Surrogate-model predictions for real and hypothetical materials (not calculations):

Compound, Space group, Case, Method, Remark, Result
TiIr3(100)/InSb(100) Schottky contact, -, -, ML-r2SCAN+rVV10 with HSE06 band edges, this method failed a lab check, n-type SBH 0.08 eV
Ti5Si3/H-terminated diamond(001) Schottky contact, -, -, ML-r2SCAN with HSE06 band edges, this method failed a lab check, n-type SBH 4.91 eV
Pt3Sn(111) deposited on ZrO2(110) (polar orthorhombic hafnia structure), -, -, ML-r2SCAN+rVV10 with HSE06 band edges, -, n-type SBH 2.69 eV
barium lead tin oxide Ba8PbSn7O16, P1, -, ML-r2SCAN+U, -, effective mass of holes 1.00 m_0
HfN on AlAs(001), -, -, ML-r2SCAN with HSE06 band edges, this method failed a lab check, n-type SBH 0.99 eV
amorphous Hf21.1La15.9O56.7N6.3, -, -, ML-r2SCAN+rVV10, a learned potential made the glass, Young's modulus 109 GPa
crystalline Ni3W in contact with a-Al2O3, -, -, ML-r2SCAN, a learned potential made the glass, W_sep (unrelaxed) 2.03 J/m²
Sr3Ca9In7Ag7 intermetallic, P-6m2, -, ML-r2SCAN, -, modulus of rigidity 15.3 GPa
Bi2O2Te, Pnnm, "one oxygen and one tellurium atom with their lattice sites swapped, charge: 0", ML-r2SCAN, -, ΔE for site exchange of a nearby atom pair 3.28 eV
TiPtGe(110)/ThOSe(001) interface, -, -, ML-r2SCAN+rVV10 with HSE06 band edges, -, valence band offset E_v(TiPtGe) − E_v(ThOSe) 1.04 eV
Zr3Si2/BeTe(110) Schottky contact, -, -, ML-r2SCAN, -, specific interfacial energy 0.69 J/m²
single-layer MoSSe (S side down) contacted by Y(0001), -, -, ML-r2SCAN+rVV10, -, W_ad (unrelaxed) 2.52 J/m²
HfMo intermetallic, Fd-3m, "one hafnium and one molybdenum atom with their lattice sites swapped, charge: 0", ML-r2SCAN, -, ΔE for site exchange of a nearby atom pair 0.61 eV
"AlAs0.4375Sb0.5625/In0.4375Ga0.5625As0.9375Sb0.0625 heterostructure, pseudomorphic on In0.5Al0.5As(001)", -, -, ML-HSE06 with spin–orbit coupling, this method failed a lab check, valence band offset E_v(AlAs0.4375Sb0.5625) − E_v(In0.4375Ga0.5625As0.9375Sb0.0625) -0.04 eV
Zn4TbO(BO3)3, Cm, -, ML-r2SCAN, -, effective mass of holes 2.92 m_0
yttrium platinum zinc germanide YPtZnGe2, I-4m2, (001) slab, ML-r2SCAN, -, vacuum work function 3.67 eV
amorphous La16.8Hf13.3Al9O52.4N8.5, -, -, ML-r2SCAN with HSE06's shift, a learned potential made the glass; this method failed a lab check, estimated Tauc-plot optical bandgap 4.15 eV
amorphous Zr18.8Sc13.4La4O63.8, -, -, ML-r2SCAN+rVV10, a learned potential made the glass, formation energy E_f -3.73 eV/atom
"Al0.375Ga0.625As/Zn0.3125Mg0.6875Se heterostructure, pseudomorphic on InP(001)", -, -, ML-HSE06 with spin–orbit coupling, this method failed a lab check, valence band offset E_v(Al0.375Ga0.625As) − E_v(Zn0.3125Mg0.6875Se) 1.48 eV
U4I5F4, I4/m, -, ML-r2SCAN+U, -, estimated band gap 0.17 eV
amorphous B16.5Si12Al9O62.4, -, -, ML-r2SCAN+rVV10, a learned potential made the glass, formation energy E_f -2.81 eV/atom
ordered Sr1.5Ba0.5Zn, P4mm, -, ML-r2SCAN, -, intraband plasma frequency 3.17 eV
strontium gallium actinium oxide Sr3GaAcO6, R-3c, -, ML-r2SCAN+U, without LO-TO splitting, highest Γ-point phonon frequency 567 cm⁻¹
ordered Sr2.25Ca0.75Ni2As4, P312, -, "ML-r2SCAN, quasi-harmonic to first order", -, direction-averaged linear expansion coefficient α_L(300 K) computed with the r2SCAN functional 13.6 ×10⁻⁶ K⁻¹
cubic SrZrO3(100)/RuS2(100) interface, -, -, ML-r2SCAN+rVV10 with HSE06 band edges, -, valence band offset E_v(SrZrO3) − E_v(RuS2) -0.25 eV
amorphous Si19.7Sn10.7Ge3O66.7, -, -, ML-r2SCAN+rVV10, a learned potential made the glass, dens. 3.58 g/cm³
magnesium iron oxide MgFe4O7, C2/c, (100) slab, ML-r2SCAN, -, E_vac − E_VBM 6.15 eV
Fe3Zn10 intermetallic, Fmm2, "one zinc and one iron atom with their lattice sites swapped, charge: 0", ML-r2SCAN, -, ΔE for site exchange of a nearby atom pair 0.10 eV
Er(0001)/SnO(001) Schottky contact, -, -, ML-r2SCAN+rVV10 with HSE06 band edges, this method failed a lab check; 4f levels left out, n-type SBH -0.15 eV
francium rubidium arsenide FrRb2As, P42/mnm, -, ML-HSE06, -, high-frequency dielectric constant 6.28
La4Cu2Sn5 intermetallic, C2/m, (11-2) slab, ML-r2SCAN, -, vacuum work function 3.57 eV
bcc Co, -, Zr as a dilute alloying solute, ML-r2SCAN, -, solution energy relative to the elemental solute 0.23 eV